Estimates, from a fitted model

# ML-estimated work function [eV]; ML-estimated thermal conductivity λ [W m⁻¹ K⁻¹]; ML-estimated Debye temperature θ_D [kelvin]
VCl 4.2 4.77 265
InSbS4 5.1 1.54 210
MgBi2S4 5.0 1.01 214
Sm0.08La0.92B5.87 2.8 88 721
Nb5Ru 4.4 46.5 343
Mo2RbSb2 2.4 4.77 171
La0.75Gd0.25B5.86 2.8 57 681
Si0.08Al0.92 4.2 83 438
tetragonal Cu1.81Rb0.15S (P4_32_12) 4.4 0.64 264
BaTl 2.7 13.0 132